Calculated results with some random noise added

{"compound": "m-HfO₂", "system": "nearest-neighbor Sn_Hf–Sn_Hf pair", "method": "approximate HSE", "remark": "some electrons of Sn_Hf–Sn_Hf(-4) may be the host's own; the host may rearrange around Sn_Hf–Sn_Hf(-4)", "(-2/-4) charge transition level above the VBM [eV]": 4.66}